Estimated by a model fitted to DFT

1. RuB2(001)/BaBr2(001) junction: surrogate r2SCAN+rVV10 (remark: this method failed a lab check: work of separation) ideal work of separation (W_sep) 0.88 J/m²
2. P21/c Mg3P2O8(011) on Fm-3m K2S(110): surrogate r2SCAN+rVV10 ideal work of separation (W_sep) 0.52 J/m²